Properties predicted by machine learning for materials that may not exist

When cubic Mo₃Ge(100)/cubic MgS(100) is calculated with ML-r2SCAN+rVV10 (remark: this method failed a lab check), the work of separation W_sep is 1.3 J m⁻².

We ran ML-r2SCAN+rVV10 on cubic ZnSe(100)/cubic LaCd(110) (remark: this method failed a lab check) and found that its work of separation W_sep is 1.8 J m⁻².